Formula; Method; Remark; Work of adhesion (W_ad) [J m⁻²]
TaSe₃ (2L); ML-r2SCAN+rVV10; this method failed a lab check; 0.381